These calculated values have been blurred a little, so none is exact

When the H_i defect next to Si at a site normally held by Hf in polar orthorhombic HfO2 is calculated with approximate HSE06, the binding energy with pair and constituents neutral is 0.66 eV.

When the Al_Zr-Sr_Zr pair in monoclinic ZrO2 is calculated with approximate HSE06, the energy gain upon Al_Zr(-1) + Sr_Zr(-2) → Al_Zr–Sr_Zr(-3) is 0.11 eV.

We ran approximate HSE06 on Li occupying one Al site as a nearest neighbour of the Sc_Al substitutional defect in wurtzite AlN [P63mc] and found that its binding energy (positive if they attract) (between neutral defects) is -0.08 eV.

We ran approximate HSE06 on a single Sc atom replacing Ga adjacent to the F_N substitutional defect in wurtzite GaN and found that its binding energy with pair and constituents neutral is 0.66 eV.

When the 1NN complex of the N_i defect with N at a site normally held by C in 4H-SiC is calculated with approximate HSE06 (remark: N_i can rearrange into a lower defect), the pair binding energy at total charge +2 is -0.02 eV.

We ran approximate HSE06 on the H_i defect next to Sn on the Si sublattice in α-quartz SiO2 and found that its binding energy for Sn_Si(0) + H_i(0) → Sn_Si–H_i(0) is 1.65 eV.

We ran approximate HSE06 on a nearest-neighbor pair of an O interstitial and a Te_Si substitution in silicon and found that its defect-pair binding energy for Te_Si(+1) + O_i(0) → Te_Si–O_i(+1) is 0.03 eV.

When the S_O-S_O pair in β-Ga2O3 [C2/m] is calculated with approximate HSE06, the stabilization energy of the pair in S_O(0) + S_O(0) → S_O–S_O(0) is -0.27 eV.